Estimates for ideal, clean interfaces

When YbHg(100) deposited on WN(10-10) is calculated with estimated r²SCAN+rVV10, the work of separation is 2.5 J/m². We ran estimated r²SCAN+rVV10 on HoAs(100) deposited on NiSi(001) and found that its work of separation is 1.7 J/m².